Every entry in this file is a machine-learned estimate of what the listed functional would return, not a calculated or measured result. Some random noise has been added.

Property: pair binding energy for neutral pair from neutral constituents (positive = bound); system: a Fe interstitial adjacent to a Na interstitial in diamond cubic Si; surrogate HSE06 value: about 1.2 eV.
The entry for a vacancy with one Mg and one Be on neighbouring lattice sites in α-Ge (remark: all defects neutral) records the surrogate HSE06 total binding energy as about 2.8 eV.
Surrogate HSE06 total binding energy (neutral cluster relative to all its separate neutral parts, positive if bound) for a cluster of one Zn and two Bi substituted next to a vacancy in α-germanium: 4.3 eV.
For one tantalum atom in an interstitial position held at the InV cluster in Ge, the trap binding energy (last interstitial only, all species neutral, positive if trapped) expected from surrogate HSE06 is 2.30 eV.
With exchange and correlation described by surrogate HSE06, the binding energy (positive if they attract) (between neutral defects) for a complex of substitutional Sb and a Ta interstitial in Ge is 0.90 eV.
We report the surrogate HSE06 pairing energy for neutral defects (energy released on pairing) for the Na–B complex (Na$_{\mathrm{i}}$–B$_{\mathrm{i}}$) in α-Ge as about 1.5 eV.
Q: What is the surrogate HSE06 total binding energy (neutral cluster relative to all its separate neutral parts, positive if bound) for the SSb2V complex in germanium? A: about 5.60 eV.
In this work, the interstitial trapping energy for diamond-cubic Ge (Fd-3m) containing titanium at an interstitial site attached to the GaV cluster (remark: all defects neutral) at the surrogate HSE06 level is about 2.9 eV.
For interstitial ruthenium held at a vacancy decorated with one Ge on adjacent substitutional sites in diamond cubic Si (Fd-3m), surrogate HSE06 gives the interstitial detachment energy (cost of moving the added interstitial far from the cluster, all species neutral) as about 4.2 eV.
In the case of the sodium-zinc pair (Na_Si–Zn_i) in zincblende SiGe (alloy with ordered site occupancy), the pairing energy (neutral defects, energy released on pairing) from surrogate HSE06 is 3.7 eV.
Checked the surrogate HSE06 association energy (energy cost of separating the pair) for neutral pair from neutral constituents for Y on Si's site next to interstitial Fe in zinc-blende SiGe (F-43m, an ordered alloy) and got 1.5 eV.
For a system consisting of interstitial zirconium bound to a vacancy whose nearest neighbours include one Ge in silicon-I (remark: all defects neutral), the surrogate HSE06 binding energy of the added interstitial is about 2.7 eV.
We consider vanadium on Ge's site next to Y on Si's site in zinc-blende SiGe (F-43m, an ordered alloy), for which the surrogate HSE06 association energy (> 0 is attractive) for neutral pair from neutral constituents is 3.13 eV.
With the surrogate HSE06 functional, the pairing energy (positive means attraction) for neutral defects for F on Ge's site next to S on Ge's site in diamond-cubic Ge (Fd-3m) works out to about 2.0 eV.
Surrogate HSE06 puts the pair binding energy (positive means attraction) for neutral pair from neutral constituents for the complex formed by P at a substitutional site and Y at a substitutional site in Si (elemental silicon) at about 1.86 eV.
Result for the complex formed when one carbon atom in an interstitial position joins the dopant-decorated vacancy BeV in Si, surrogate HSE06 level, neutral-interstitial binding energy: 5.6 eV.
